Estimates for ideal, clean interfaces

crystal, theory, ideal work of separation [J m⁻²]
P4/mmm TiAl(110) covered by Fm-3m LaH₂(110), ML-predicted r2SCAN+rVV10, 1.56
P-6m2 MoC(11-20) on Fm-3m VN(100), ML-predicted r2SCAN+rVV10, 3.46